# Properties predicted by machine learning for known or invented materials

ML-r²SCAN+rVV10 run on monoclinic AsS2 (P2_1), (As_S + S_As) defect complex, charge: 0 finished: site-exchange energy for two neighboring atoms = 1.32 eV
ML-r²SCAN run on tetragonal Pu2Pt2Sn (P4/mbm), (Pt_Pu + Pu_Pt) defect complex, charge: 0 finished: site-exchange energy for two neighboring atoms = 3.00 eV
ML-r²SCAN run on hexagonal Sm2InCu4Sn (P6_3mc), (Cu_In + In_Cu) defect complex, charge: 0 finished: site-exchange energy for two neighboring atoms = 1.05 eV
ML-r²SCAN run on cubic Mg2MnSi (Fm-3m), (Si_Mn + Mn_Si) defect complex, charge: 0 finished: site-exchange energy for two neighboring atoms = 0.82 eV
ML-r²SCAN run on tetragonal Zr2Zn (I4/mmm), (Zn_Zr + Zr_Zn) defect complex, charge: 0 finished: site-exchange energy for two neighboring atoms = 1.34 eV
ML-r²SCAN run on AlVO4 (Cmcm), Al and V on each other's sites, charge: 0 finished: site-exchange energy for two neighboring atoms = 2.81 eV
ML-r²SCAN run on Ga3IrPt (Cmmm), Ga and Pt on each other's sites, charge: 0 finished: site-exchange energy for two neighboring atoms = 1.24 eV
ML-r²SCAN run on orthorhombic Mn2Co3Sn (Cmmm), (Sn_Mn + Mn_Sn) defect complex, charge: 0 finished: site-exchange energy for two neighboring atoms = 0.53 eV
ML-r²SCAN run on VPd3 (I4/mmm), Pd and V on each other's sites, charge: 0 finished: site-exchange energy for two neighboring atoms = 0.50 eV
ML-r²SCAN+U run on tetragonal Sr6NiO8 (P4_1), (Sr_Ni + Ni_Sr) defect complex, charge: 0 finished: site-exchange energy for two neighboring atoms = 2.98 eV
ML-r²SCAN run on orthorhombic Sr2PrO4 (Pbam), (Pr_Sr + Sr_Pr) defect complex, charge: 0 finished: site-exchange energy for two neighboring atoms = 0.32 eV
ML-r²SCAN+rVV10 run on monoclinic HMn2SbTe4 (P2_1), (Sb_Mn + Mn_Sb) defect complex, charge: 0 finished: site-exchange energy for two neighboring atoms = 0.97 eV
ML-r²SCAN run on cubic Zn3Sn (Pm-3m), (Zn_Sn + Sn_Zn) defect complex, charge: 0 finished: site-exchange energy for two neighboring atoms = 0.18 eV
ML-r²SCAN run on C12H21NO2 (P-1), H and N on each other's sites, charge: 0 finished: site-exchange energy for two neighboring atoms = 0.99 eV
ML-r²SCAN run on monoclinic YPS (P2_1/c), (Si_Y + Y_Si) defect complex, charge: 0 finished: site-exchange energy for two neighboring atoms = 5.01 eV
ML-r²SCAN run on orthorhombic yttrium orthoscandate (Pnma), (Sc_Y + Y_Sc) defect complex, charge: 0 finished: site-exchange energy for two neighboring atoms = 1.53 eV
ML-r²SCAN+rVV10 run on PtSb2S4 (Aea2), Pt and Sb on each other's sites, charge: 0 finished: site-exchange energy for two neighboring atoms = 1.92 eV
ML-r²SCAN run on α-titanium carbosilicide, (Si_Ti + Ti_Si) defect complex, charge: 0 finished: site-exchange energy for two neighboring atoms = 3.72 eV
ML-r²SCAN run on monoclinic Zn2(PO4)F (C2/c), (F_O + O_F) defect complex, charge: 0 finished: site-exchange energy for two neighboring atoms = 1.37 eV
ML-r²SCAN run on MnZn3 (I4/mmm), Mn and Zn on each other's sites, charge: 0 finished: site-exchange energy for two neighboring atoms = 0.39 eV
ML-r²SCAN run on tetragonal IrTaO4 (I4_1md), (Ir_Ta + Ta_Ir) defect complex, charge: 0 finished: site-exchange energy for two neighboring atoms = -0.02 eV
ML-r²SCAN run on Y5Bi (Cmmm), Bi and Y on each other's sites, charge: 0 finished: site-exchange energy for two neighboring atoms = 1.71 eV
ML-r²SCAN+U run on AgMnAs2O7 (C2), Ag and As on each other's sites, charge: 0 finished: site-exchange energy for two neighboring atoms = 2.80 eV
ML-r²SCAN+rVV10 run on tetragonal LaNiSb2 (P4/nmm), (Ni_Sb + Sb_Ni) defect complex, charge: 0 finished: site-exchange energy for two neighboring atoms = 2.55 eV
ML-r²SCAN run on orthorhombic La6AlGa2Ir6 (Imm2), (La_Al + Al_La) defect complex, charge: 0 finished: site-exchange energy for two neighboring atoms = 1.54 eV
ML-r²SCAN run on trigonal LaCBO5 (P3_1), (B_C + C_B) defect complex, charge: 0 finished: site-exchange energy for two neighboring atoms = 1.26 eV
ML-r²SCAN run on monoclinic K2Si7As6 (C2/m), (Si_K + K_Si) defect complex, charge: 0 finished: site-exchange energy for two neighboring atoms = 3.13 eV
ML-r²SCAN run on triclinic ZnTa4O11 (P-1), (Zn_Ta + Ta_Zn) defect complex, charge: 0 finished: site-exchange energy for two neighboring atoms = 1.51 eV
ML-r²SCAN run on monoclinic MoMn5C5 (C2/m), (Mo_Mn + Mn_Mo) defect complex, charge: 0 finished: site-exchange energy for two neighboring atoms = 0.21 eV
ML-r²SCAN run on rhombohedral Li6MgPd12 (R-3), (Pd_Li + Li_Pd) defect complex, charge: 0 finished: site-exchange energy for two neighboring atoms = 0.52 eV
ML-r²SCAN run on rhombohedral ordered LiGa0.25Al0.75O2 (R-3m), (Al_Li + Li_Al) defect complex, charge: 0 finished: site-exchange energy for two neighboring atoms = 2.45 eV
ML-r²SCAN run on rhombohedral boron subarsenide (R-3m), (B_As + As_B) defect complex, charge: 0 finished: site-exchange energy for two neighboring atoms = 2.70 eV